Estimated by a model fitted to DFT

Task: estimate the estimated HSE06 result for a single Be atom replacing B and one Ga atom in place of a host N atom side by side in bulk hexagonal BN.
Answer: binding energy (positive if they attract) (Fermi level at the valence band's top) 4.35 eV

Task: estimate the surrogate HSE06 result for a vacancy of C next to interstitial Cu in C (Fd-3m).
Answer: binding energy (positive if they attract) (v_C(0) + Cu_i(+1) → v_C–Cu_i(+1)) 4.31 eV

Task: estimate the ML-HSE06 result for a complex of Se in place of one P atom and a missing P atom in zinc-blende GaP.
Answer: binding energy (Fermi level at mid-gap) 0.55 eV

Task: estimate the ML-estimated HSE06 result for Ti on Zr's site next to interstitial Cu in monoclinic ZrO2.
Answer: E_B (neutral) 1.75 eV

Q: What does surrogate HSE06 give for beryllium substituting for molybdenum paired with tungsten at a molybdenum site in bulk 2H-MoS2?
A: The fixed-charge binding energy (q = -1) is -0.03 eV.

Q: What does surrogate HSE06 give for a nearest-neighbor pair of interstitial Be and Fe substituting for Ce in ceria (CeO2) (Fm-3m)?
A: The binding energy (positive if they attract) (Fe_Ce(-2) + Be_i(+1) → Fe_Ce–Be_i(-1)) is 1.78 eV.

Task: estimate the ML-estimated HSE06 result for the F_O-Mo_Hf complex in HfSiO4 (I41/amd).
Answer: binding energy (positive if they attract) (F_O(-1) + Mo_Hf(-2) → F_O–Mo_Hf(-3)) 0.41 eV

Task: estimate the ML-HSE06 result for the C_N-P_N pair in wurtzite AlN.
Answer: neutral complex dissociation energy 0.54 eV